Compound & Space group & Theory & Result \\
\hline
Ba2Ca7H18 & Pnnm & ML-r²SCAN & vibrational Helmholtz free energy at 100 K 113 meV/atom \\
Ba6PdPtAu2 & R3 & ML-r²SCAN & resistivity × MFP, worst axis 54 ×10⁻¹⁶ Ω m² \\